Formula  Functional  Remark  Work of separation (WoS) [J m⁻²]
Ni(111)–Ta2C(0001) interface  ML-r2SCAN+rVV10  this method failed a lab check  5.60